# Neural-network predictions

Within ML-r²SCAN, strontium metaniobate in C222$_{1}$ (remark: without LO-TO splitting) is found to have an ω$_{max}$(Γ) of 898 cm-1.